AlCu5Pd6 (Cmmm, #65) | ML-r2SCAN | imaginary dielectric function ε_2 (interband only) at 5 eV 5.27
AlCuPd2 (Pmmn, #59) | ML-r2SCAN | imaginary dielectric function ε_2 (interband only) at 5 eV 5.74
Bi2Ni (Pnma, #62) | ML-r²SCAN+rVV10 | imaginary dielectric function ε_2 (interband only) at 5 eV 6.90
AcGa4LaY4 (Pccm, #49) | ML-r2SCAN | imaginary dielectric function ε_2 (interband only) at 5 eV 6.40